# A fitted model's guesses for possibly hypothetical materials (not simulated directly)

At the ML-r²SCAN level, Ti9AsSe17 (P3m1) shows a room-temperature resistivity of 124 micro-ohm cm. According to ML-GGA-PBEsol, FeIr<sub>4</sub> (I4/m) has a room-temperature resistivity of 31 micro-ohm cm. At the ML-PBEsol + SOC level, ZrAuAl (P-62m) shows a room-temperature resistivity of 73 micro-ohm cm. At the ML-PBEsol + SOC level, Pd<sub>5</sub>GaSb (P4/mmm) shows a room-temperature resistivity of 14 micro-ohm cm. At the ML-r²SCAN level, LiPt3 (I4/mmm) shows a room-temperature resistivity of 17 micro-ohm cm. According to ML-r²SCAN, Nb<sub>5</sub>Ge<sub>3</sub> (P6<sub>3</sub>/mcm) has a room-temperature resistivity of 90 micro-ohm cm. At the ML-r²SCAN level, Ti<sub>2</sub>PSe<sub>2</sub> (Pmma) shows a room-temperature resistivity of 54 micro-ohm cm. According to ML-r²SCAN, Y<sub>8</sub>C<sub>3</sub>N (R-3m) has a room-temperature resistivity of 40 micro-ohm cm. At the ML-r²SCAN level, LaTi3Nb2Zn9Ga (P-1) shows a room-temperature resistivity of 91 micro-ohm cm. At the ML-r²SCAN level, Ti<sub>2</sub>WP<sub>2</sub> (P4/mbm) shows a room-temperature resistivity of 35 micro-ohm cm. At the ML-r²SCAN level, Zr<sub>3</sub>HfScBeB<sub>9</sub> (P3m1) shows a room-temperature resistivity of 8 micro-ohm cm. According to ML-PBEsol + SOC, LiY2 (Immm) has a room-temperature resistivity of 92 micro-ohm cm.